Estimated by a model fitted to DFT

| formula | space group | case | functional | binding energy Eb (neutral pair from neutral constituents, positive if bound) [eV] |
|---|---|---|---|---|
| HfO2 | Pca21 | Ti on Hf's site next to W on Hf's site | ML-estimated HSE06 | 0.13 |